These calculated values have been blurred a little, so none is exact

Calculations on Nb on Hf's site next to interstitial O in monoclinic HfO2 (space group P21/c) with approximate HSE06 (remark: Nb_Hf–O_i(+1) is lower with its parts further apart) yield a transition level (+/-) above E_v of 2.13 eV. Calculations on Sc on Hf's site next to W on Hf's site in HfZrO4 (space group Pc) (an ordered alloy) with approximate HSE06 yield a double acceptor level (-/2-) above E_v of 4.47 eV.